Estimated by a model fitted to DFT

| compound | functional | remark | work of separation [J/m2] |
|---|---|---|---|
| TaMoN(001) on Pd(110) | estimated r2SCAN+rVV10 | - | 2.7 |
| Ni(001)/BeAl<sub>2</sub>O<sub>4</sub>(101) | estimated r2SCAN+rVV10 | this method failed a lab check: a work of adhesion's change between two substrates | 1.58 |
| Cmcm CrB(111) on P63/mmc Nb2GaC(0001) | estimated r2SCAN+rVV10 | - | 5.21 |
| P63/m AcCl3(10-10) on R-3m RbTmO2(10-14) | estimated r2SCAN+rVV10 | - | 0.59 |
| BeTe(100) on OsP<sub>2</sub>(101) | estimated r2SCAN+rVV10 | - | 1.67 |
| Pt<sub>3</sub>Sn(111)/YB-terminated YB<sub>2</sub>(11−21) | estimated r2SCAN+rVV10 | this method has passed no lab check, and failed one on pairs that react | 3.27 |
| Pt<sub>2</sub>Si<sub>3</sub>(0001) on Ca<sub>3</sub>AsN(110) | estimated r2SCAN+rVV10 | this method failed a lab check: work of separation | 1.8 |
| NiAl(110) on PdCu<sub>3</sub>(100) | estimated r2SCAN+rVV10 | - | 3.33 |
| Pm-3m TiRe(110) on Pnnm NiSb2(101) | estimated r2SCAN+rVV10 | - | 2.95 |
| YP(100) on WC(11-20) | estimated r2SCAN+rVV10 | - | 2.22 |
| rhombohedral LaAlO<sub>3</sub>(11-20) on ScAlO<sub>3</sub>(001) | estimated r2SCAN+rVV10 | - | 3.51 |
| Rb<sub>2</sub>S(110) on ZnSnF<sub>6</sub>(01-12) | estimated r2SCAN+rVV10 | - | 0.65 |
| IrGe(001) on TbAs(100) | estimated r2SCAN+rVV10 | - | 1.7 |
| RuAs<sub>2</sub>(001) on BaPdS<sub>2</sub>(110) | estimated r2SCAN+rVV10 | - | 1.19 |
| P63mc InN(11-20) on P63/mmc YCuO2(11-20) | estimated r2SCAN+rVV10 | - | 1.5 |
| Ru(0001)/MgCO<sub>3</sub>(10−14) | estimated r2SCAN+rVV10 | this method failed a lab check: a work of adhesion's change between two substrates | 0.7 |